At the ML-DFT (r2SCAN) level, Sr2SiO3Cl2 [I4/m] shows an electron effective mass along [001] of 0.43 mₑ.
According to ML-r²SCAN+rVV10 and HSE06, Rb2FeSe2 [Ibam] has an ionic part of the relative permittivity of 3.08.
According to ML-DFT (r2SCAN), Mg2Cu3In2 [R-3m] has a 450 nm reflectance of 66.9 %.
According to ML-DFT (r2SCAN), La5PtAu2 [Pbam] has a reflectance at the local minimum of the reflection spectrum of 42.8 %.
According to ML-r²SCAN+rVV10, Ni3CoTe8 [R3m] has an unscreened intraband plasma energy of 3.45 eV.
At the ML-hybrid DFT (HSE06) level, Zn3CaSe4 [I-42m] shows a below-gap reflectance of 0.160.
At the ML-hybrid DFT (HSE06) level, CaSn2O5 [P-1] shows a birefringence of 0.047.
At the ML-DFT (r2SCAN) level, Ba8Cu5Si35Pd24 [Pmmn] shows an optical dielectric constant (imaginary part, 633 nm) of 17.4.
According to ML-r²SCAN shifted to the HSE06 gap, Gd3AsO7 [Cm] has an ideal solar conversion efficiency of a 0.5 micron thick PV cell without phonon-assisted absorption of 0.0 %.
At the ML-DFT (r2SCAN) level, La4MgSn2Pt6Rh6O [P4mm] shows an interband ε_2 at 3 eV of 12.7.
According to ML-DFT (r2SCAN), Y3Rh4Al4 [Immm] has a real part of the dielectric constant at a wavelength of 633 nm of -4.2.
According to ML-r²SCAN shifted to the HSE06 gap, CsAg(BiF4)2 [R-3] has a 589 nm refractive index of 1.74.
At the ML-DFT (r2SCAN) level, VIn3P2O12 [Cmcm] shows an elastic modulus c11 of 263 GPa.
At the ML-DFT (r2SCAN) level, Mg2Ir2Ti [I4/mmm] shows a tensile modulus of 174 GPa.
According to ML-DFT (r2SCAN), Sc2GaSbN4 [Pmn2_1] has a k²_max (thickness-shear mode) of 9.1 %.
At the ML-DFT (r2SCAN) level, Sr2PtTiSe6 [I4/m] shows an estimated bandgap volume deformation potential α_V of 1.02 eV.
According to ML-DFT (r2SCAN), ZrSbBi2Sc5 [P3m1] has a volume of 24.2 A^3/atom.
According to ML-DFT (r2SCAN), Mn4CoMoRu2Pb [Imm2] has an elastic modulus c11 of 225 GPa.
According to ML-r²SCAN+rVV10, AuGaSiF6 [P-42_1m] has a DOS-weighted average phonon frequency ω_av of 334 cm^-1.
At the ML-DFT (r2SCAN) level, V6AuIn5 [Immm] shows a universal anisotropy factor A_U of 0.99.
According to ML-DFT (r2SCAN), CsZn2 [Imma] has a longitudinal speed of sound of 2.15 km/s.
According to ML-r²SCAN+rVV10, Al13AsP10Se3 [P3] has a net spin moment of 0.000 μ_B/atom.
According to ML-DFT (r2SCAN), Ga2Pt2Si [C2/c] has an absorption cross section per unit volume of a small sphere in water from 700 to 1350 nm of 4.99 μm²/μm³.
According to ML-DFT (r2SCAN), BaMg2Si5Pd6Au [Amm2] has a visible light transmission (VLT) through a 10 nm film of 29.6 %.